Machine-learning estimates, not calculations

compound	theory	remark	result
Zr(0001) on V2C(111) (ζ-Fe2N structure)	ML-estimated r²SCAN+rVV10	this method has passed no lab check, and failed one on pairs that react	work of interfacial separation per unit area 4.16 J/m²
ThIr5 (10-10) (P6/mmm) on Co2FeAl (111) (Fm-3m)	ML-estimated r²SCAN+rVV10	-	interface separation energy 4.67 J/m²
Pd3Sn (110) (Pm-3m) on Cu6Sn5 (100) (C2/c)	ML-estimated r²SCAN+rVV10	-	interface separation energy 2.75 J/m²
Pd3P2S8 (0001) (P-3m1) on Ca3SiO (110) (Pnma)	ML-estimated r²SCAN+rVV10	-	interface separation energy 0.99 J/m²